Estimates, from a fitted model

For each compound: ML-estimated energy gap [eV]; ML-estimated formation enthalpy per atom [eV/atom]; ML-estimated linear expansion coefficient [10⁻⁶ K⁻¹]; ML-estimated hardness [GPa]; ML-estimated bulk modulus [gigapascals]
Cu3NbS3.83Se0.17: 2.54, -0.71, 11, 3.37, 44
Sr0.4Ca1.6Bi2O5: 3.28, -2.15, 12, 3.70, 51
Lu0.2Ho0.8VO4 (I41/amd): 3.71, -3.18, 4.6, 6.9, 140
tetragonal Y4ICl3O4 (#129): 5.39, -3.38, 17, 3.34, 45
Ag3Bi3Te2O10: 2.66, -0.98, 14, 2.73, 49
Sr0.096Cu1.824Cl0.09O0.99: 2.18, -0.73, 9, 2.69, 90
Ni0.02Co0.98CO3: 3.87, -1.50, 13, 4.27, 130
As0.4P0.6: 0.21, -0.03, 11, 3.53, 29